Values estimated by a neural network (not calculations):

When Pb7TiO16 (P-1) is calculated with ML-r2SCANh, the predicted bandgap is 1.02 eV.
We ran ML-r²SCAN on Se-Sb-Ge-Te glass (22 at.% Sb, 18 at.% Ge and 18 at.% Te, balance Se) (remark: a learned potential made the glass) and found that its static k value is 21.5.
We ran ML-r2SCAN+rVV10 on CuAu(101) on LaInO3(100) (orthorhombic perovskite structure) (remark: this method failed a lab check) and found that its ideal work of separation (W_sep) is 1.22 J m⁻².
We ran ML-r2SCAN+rVV10 with HSE06 band edges on the TiTe2/ML PdSe2 junction (remark: this method failed a lab check) and found that its Schottky barrier to the conduction band is 1.28 eV.
We ran ML-r²SCAN on a single palladium impurity atom in bcc Ta and found that its enthalpy of solution from the pure element is -0.74 eV.
When tetragonal La2YSb2 (P4/mbm, #127) is calculated with ML-r²SCAN, the ΔH_f is -1.21 eV/atom.
We ran ML-r2SCAN on a learned potential's paths on strontium vacancy (V_Sr) diffusion in tetragonal SrSn2Ge2 (I4/mmm, #139) (path: the easiest) and found that its migration barrier E_m is 1.17 eV.
We ran ML-r2SCAN+rVV10 on amorphous As29P19Te52 (remark: a learned potential made the glass) and found that its density (d) is 5.07 g cm⁻³.
We ran ML-r²SCAN on rhombohedral RbRuF6 (R-3m, #166) (remark: without LO-TO splitting) and found that its highest optical phonon frequency at Γ is 672 cm⁻¹.
We ran ML-r2SCAN+rVV10 on monolayer GeS on Mo(111) and found that its unrelaxed work of separation W_sep is 4.55 J m⁻².
We ran ML-DD-RSH-CAM on Hf on Y's site in YAl3C3 (P63/mmc) (remark: further charges may be stable) and found that its (0/1−) acceptor level above the valence band is 0.96 eV.
When a rhodium monovacancy (VRh) in triclinic Ag15Al16RhSe24S8 (P1, #1) is calculated with ML-HSE06 (remark: further charges may be stable), the (0/1−) acceptor level above the valence band is 0.84 eV.
We ran ML-r2SCAN+rVV10 with HSE06 band edges on hexagonal Zr2N2S(0001) grown on cubic SrF2(111) and found that its VBM of the film relative to the substrate is 4.91 eV.
When HfO2(010) [Pbca] on orthorhombic RuSb2(101) is calculated with ML-r2SCAN+rVV10 (remark: this method failed a lab check), the separation work is 1.25 J m⁻².
We ran ML-r2SCAN with HSE06 band edges on oxygen-site gallium (GaO) in monoclinic BaMo3O10 (P21/c, #14) (remark: further charges may be stable) and found that its (1+/0) donor level above the valence band is 3.14 eV.
We ran ML-r²SCAN on silicon calcium zirconium oxide glass (Si0.7Ca0.26Zr0.04O1.74) (remark: a learned potential made the glass) and found that its static k value is 6.62.
We ran ML-r2SCAN+rVV10 on BaInI3 (P21/m) and found that its electron effective mass is 0.72 m_0.
When Ni4BaTe4 (I-42m) is calculated with ML-r²SCAN, the ΔH_f is -0.45 eV/atom.
We ran ML-r2SCAN+rVV10 with HSE06 band edges on P63/mmc Co(10-10) on R-3m Bi2GeTe4(0001) (remark: this method failed a lab check) and found that its Schottky barrier to the conduction band is -0.36 eV.
When amorphous SiO2/HfO2 with a mixed-oxide dipole layer (50% Be, 50% In) is calculated with ML-r²SCAN (remark: a learned potential made the glass; this method failed a lab check; the HfO2 is largely crystalline), the V_t shift is -0.038 V.
We ran ML-r²SCAN on a single tin impurity atom in fcc In and found that its enthalpy of solution from the pure element is 0.40 eV.
We ran ML-r2SCAN with HSE06's shift on amorphous Hf68La17Si15 oxide (remark: a learned potential made the glass; this method failed a lab check) and found that its predicted Tauc optical gap is 5.67 eV.
When a (001)-oriented orthorhombic SrLaMg10 surface (Pmmm, #47) is calculated with ML-r²SCAN, the specific surface energy is 0.77 J m⁻².
When a (0001)-oriented rhombohedral CaSnS3 surface (R-3, #148) (from the bulk band edges) is calculated with ML-r²SCAN, the valence band maximum below the vacuum level is 7.07 eV.